Rough figures, taken from calculations and perturbed at random

compound & space group & system & functional & remark & E$_{b}$ (C$_{O}^{••••••}$ + La$_{Hf}$′ -> (C$_{O}$-La$_{Hf}$)$^{•••••}$, positive = bound) [eV] \\
\hline
monoclinic HfO$_{2}$ & P2$_{1}$/c & C–La complex (CO–LaHf) & approximate HSE & the host may rearrange around C_O–La_Hf(+5); C_O–La_Hf(+5) may not be converged; the host may rearrange around C_O(+6); C_O(+6) may not be converged & 2.14 \\